Machine-learning estimates for real and hypothetical materials (not simulated directly)

LaOs2 on InGaAs2(110) by ML-r²SCAN => interface energy -1.13 J/m²
hexagonal CaCuP (P6_3/mmc), Cu on the Ca site (CuCa), in the growth that favours it most by ML-r2SCAN with HSE06 band edges (remark: further charges may be stable) => formation energy with Fermi level in mid gap 0.63 eV
a-SiO2/SnO_x/a-HfO2 by ML-r²SCAN (remark: a learned potential made the glass; this method failed a lab check; the HfO2 is largely crystalline) => threshold shift -0.016 V
cubic ZnAl2O4(111)/tetragonal TmOI(001) heterostructure by ML-r2SCAN+rVV10 with HSE06 band edges (remark: 4f levels left out) => valence offset (film less substrate) 0.98 eV
(0001)-oriented rhombohedral As2GeSe4 surface (R-3m) by ML-r2SCAN+rVV10 => ionization potential 5.34 eV
AgV/amorphous HfO2 by ML-r²SCAN (remark: a learned potential made the glass) => unrelaxed work of separation 0.97 J/m²
orthorhombic BCuH2 (Pmma) by ML-GW (G₀W₀@r2SCAN) => predicted band gap 1.54 eV
Pbcn W2C(111) on R-3c AlF3(01-12) by ML-r2SCAN+rVV10 (remark: this method failed a lab check) => work of separation 0.80 J/m²
Mn4GeSe8 (F-43m), (100) surface by an ML model of the study of adsorption in HSE06 (starting from r2SCAN's structures) => adsorption energy of CO by HSE06 -0.32 eV
triclinic Ca6InO18Sc6Ti (P-1) by ML-r2SCAN+U (remark: without LO-TO splitting) => highest zone-center phonon 670 cm-1
(001)-oriented triclinic As8Fe7InO32 surface (P1) by ML-r2SCAN+U => surface energy 0.53 J/m2
monoclinic BiLa2Rb3Se6 (C2/m) by ML-r2SCAN+rVV10 => electron effective mass 1.08 m_e
tetragonal GeTi2Zr (P4_2/n) by ML-r2SCAN, from the Fermi surface => mean plasma frequency 1.81 eV
amorphous Sm0.8Ta0.2O1.7/monolayer MoS2 insulator-semiconductor interface by ML-r2SCAN with hybrid band edges (remark: a learned potential made the glass; this method failed a lab check; 4f levels left out) => electron barrier 3.23 eV
amorphous Ta89Sc11 oxynitride with 10% N by ML-r²SCAN (remark: a learned potential made the glass) => predicted gap with tail states 3.08 eV
Bi(0001)/YAlO3(001) by ML-r2SCAN+rVV10 with HSE06 band edges => electron barrier 3.82 eV
tetragonal Ag2BeSnTe4 (I-4), neutral Ag-site vacancy (VAg), Ag-rich by ML-r²SCAN => formation energy 0.44 eV
LaxY1−xScO3 (x = 0.5)/PbTiO3 heterojunction, pseudomorphic on KNb0.75Sb0.25O3(001) by an ML model of a dielectric-dependent hybrid with spin–orbit coupling (remark: this method failed a lab check) => electron barrier from the first layer into the second -2.79 eV
tetragonal Hf4NiP (P4/mcc), paired Ni-on-Hf and Hf-on-Ni antisites, charge: 0 by ML-r²SCAN => energy to exchange two nearby atoms 2.94 eV
BaSnO3/BaxCa1−xHfO3 (x = 0.5) heterojunction, pseudomorphic on La0.5Bi0.5Al0.25In0.75O3(001) by an ML model of a dielectric-dependent hybrid with spin–orbit coupling (remark: this method failed a lab check) => hole barrier from the first layer into the second -0.17 eV
monoclinic MnNa2S4Sn (P2/m) by ML-r2SCAN+rVV10 => predicted band gap 0.07 eV
LaAl0.25Lu0.75O3/LaGa0.5Sc0.5O3 on SrTiO3(001) by an ML model of a dielectric-dependent hybrid with spin–orbit coupling (remark: this method failed a lab check) => hole barrier from the first layer into the second 0.58 eV
(110)-oriented cubic MgRuSb surface (F-43m) by ML-GGA-PBEsol => surface energy 1.09 J/m2
tetragonal Mn6S5Se3Si (P4/mmm), S on the Mn site (SMn), in the growth that favours it most by ML-r2SCAN with HSE06 band edges (remark: further charges may be stable) => formation energy with Fermi level in mid gap 1.94 eV
KTaO3/La0.5Bi0.5Al0.25Lu0.75O3 heterojunction, pseudomorphic on KTa0.25Sb0.75O3(001) by an ML model of a dielectric-dependent hybrid with spin–orbit coupling (remark: this method failed a lab check) => electron barrier from the first layer into the second 1.22 eV
Hf67B15W18 metallic glass by ML-r²SCAN (remark: a learned potential made the glass; the modulus is about 15% above a fully relaxed glass's) => Young's modulus 121 GPa
amorphous 77.3ZrO2–17.2Nb2O5–5.5Bi2O3 (mol%) by ML-r²SCAN (remark: a learned potential made the glass) => static dielectric constant 24.3
NbSe2/monolayer SnS contact by ML-r2SCAN+rVV10 => unrelaxed work of separation 0.40 J/m²
orthorhombic GeInNaSe4 (Pnma), Ge-site vacancy (VGe), in the growth that favours it most by ML-r2SCAN with HSE06 band edges (remark: further charges may be stable) => formation energy with Fermi level in mid gap 1.62 eV
(010)-oriented monoclinic Al7CuHfS13 surface (C2/m) by an ML model of the study of adsorption in HSE06+D4 (starting from r2SCAN+rVV10's structures) => adsorption energy of CO by HSE06+D4 -0.97 eV
orthorhombic ordered Sn0.75Ge0.25O2 (Immm), Cu in an interstitial position (Cu_i) by an ML model of the study of a defect (r2SCAN, against HSE06's band edges) (remark: further charges may be stable) => defect's formation energy in mid-gap, under the growth that favours it 0.66 eV
Sc4Mo5C9 (P63/mmc), (0001) surface by ML-r²SCAN => surface energy 2.75 J/m2